Provenance: each value below was estimated by a machine-learned model emulating the named method, and none was calculated or measured. Some random noise has been added.

With the surrogate r2SCAN functional, the relaxed film-substrate work of separation for an overlayer of TiN(001) on N-ended Ta2N(-12-11) (ε-Fe2N structure) with P at an areal density of 12.7 nm^-2 at the buried interface (remark: not checked against measurements) works out to about 0.5 J/m².
For a pair of adjacent defects in SiGe, ordered as zinc blende (the real alloy is random) comprising Na on the Si sublattice and interstitial Ag, the pair binding strength (energy by which the neutral pair lies below its separate neutral constituents) expected from surrogate HSE06 is 3.2 eV.
Surrogate HSE06 | a defect pair in ZrSiO4 (I41/amd) with substitutional Te on the O site next to the C_i defect (remark: all defects neutral) | defect-pair binding energy | about 1.4 eV
The predicted bulk-to-interface transfer energy (dopant energy at the best interface site minus that in the semiconductor) for Er3Si5 (AlB2 type with ordered vacancies) on Si(110) with substitutional Be on the Si site at the interface (remark: an idealized interface), using surrogate r2SCAN, is about -1.79 eV.
Q: What is the surrogate HSE06 binding energy (cost of moving the two defects far apart, all species neutral) for the nearest-neighbour configuration of Ta at an interstitial site and Zr at an interstitial site in tetragonal SrTiO3? A: 0.3 eV.
If surrogate r2SCAN is used for the interface between Tl(0001) and Si2N2O(110) (sinoite structure) containing 3.0e14 O atoms per square centimetre (remark: not checked against measurements), the resulting relaxed separation energy per unit area is 1.9 J/m2.
Density functional theory with surrogate HSE06 puts the pair stabilization energy (energy saved by combining two neutral defects into a neutral complex) for substitutional Au and Na substituting for Si in adjacent positions in the Si (Fd-3m) lattice at 1.61 eV.
Applied to Ir(111) bonded to B-type pentoxide-type Ta2O5(110) with 8.2 Cl atoms per square nanometre in between (remark: this method failed a lab check: a work of adhesion's change between two substrates), surrogate r2SCAN+rVV10 gives the relaxed separation work (lower of the values for leaving the impurity on the film or on the substrate) as 0.7 J/m2.
The surrogate r2SCAN+rVV10 number for the work of separation after relaxation of the Rh(111)-on-Ni2B(101) (CuAl2 structure) interface carrying 0.60 ML of N (remark: this method has passed no lab check, and failed one on pairs that react) is 3.16 J/m2.
Applied to SiGe, ordered as zinc blende (the real alloy is random) with one Nb atom in an interstitial position sitting right next to one Ta atom in an interstitial position, surrogate HSE06 gives the pair binding energy (neutral charge states, negative if unbound) as 1.18 eV.
With the surrogate HSE06 functional, the neutral-state binding energy for a complex of the Sb-on-Ge substitution and interstitial Pt at nearest-neighbour separation in SiGe, ordered as zinc blende (the real alloy is random) works out to 0.43 eV.
Estimated pair binding strength (energy by which the neutral pair lies below its separate neutral constituents) for a defect pair in zinc-blende ZnS with an interstitial C atom next to one Ge atom in place of a host Zn atom (surrogate HSE06): 3.1 eV.
Question: For Cr(110) on anti-CdI2-type Ta2C(0001) with Ti impurities at 1.1e15 cm⁻² where the two meet (remark: not checked against measurements), what is the film-substrate work of separation (including relaxation, with the impurity remaining on the surface where it is more stable) in surrogate r2SCAN? Answer: about 4.4 J/m².
System: the Zr interstitial and a single C atom replacing S side by side in ZnS (F-43m); functional: surrogate HSE06; pair stabilization energy (energy saved by combining two neutral defects into a neutral complex): 5.4 eV.
